Machine-learning estimates, not calculations

1. orthorhombic V₃B₄(001) grown on orthorhombic CuSe₂(101): ML-predicted r2SCAN+rVV10 work of separation 3.92 J/m²